Values estimated by a neural network (not simulated directly)

Within ML-DFT (r2SCAN), SrMg5S6 (C2/m) (at 300 K) is found to have a κ_lat without phonon-isotope scattering of 2.82 W m-1 K-1.
Within ML-DFT (r2SCAN), ordered CdSiSb0.5P1.5 (C2, #5) is found to have a direction-averaged phonon thermal conductivity of the isotopically pure crystal at 300 K from the Boltzmann transport equation with r2SCAN of 8.5 W m-1 K-1.